Estimates, from a fitted model

# ML-estimated volume per atom [Å³]; ML-estimated Debye temperature [K]
TbBi(ClO4)2 | 14.56, 262
SmNiSeCl3 | 23.3, 210
RbYbAs4O12 | 14.64, 342
K2HfSi2O7 | 13.90, 473
Gd5Ho5Al12Fe4Si6 | 18.93, 384
Sr7Br2F12 | 17.26, 328
Na15P2C5NO6 | 16.65, 335
Be0.44Zn0.56O (beryllium zinc oxide) | 9.51, 605
KAuCl4O12 | 15.61, 204
intermetallic MnFe3 | 11.93, 452
V3Co2H5C5Cl2O12 | 12.47, 358
La2MnZnS5 (I4/mcm) | 21.5, 278
Hf3CuSb7 (hafnium copper antimonide) | 23.2, 259
Na3(SeO4)F | 13.70, 351
TbBrO | 20.0, 239
FeCl0.6Br1.4 | 24.6, 175